# Estimates from a network trained on simulations for real and hypothetical materials (not first-principles results)

tetragonal In2Ba5As [I4/mcm] by ML-r2SCAN => E_form -0.69 eV per atom
(100) orthorhombic CdAg2GeO4 surface [Pna2_1], from the bulk band edges by ML-HSE06 => IP 6.81 eV
orthorhombic Hg2Zn2Al6Cs3Br11 [Amm2] by ML-r2SCAN+rVV10 (remark: without LO-TO splitting) => highest Γ-point phonon frequency 464 cm⁻¹
cubic MoMgRa2O6 [Fm-3m], Eu_Ra by ML-r2SCAN with HSE06 band edges (remark: further charges may be stable) => (+1/0) CTL above the VBM 2.21 eV